Surrogate-model predictions

[estimated HSE06] 3C-silicon carbide (F-43m, no. 216), Ti(i) diffusion, net charge 0: migration barrier = 2.32 eV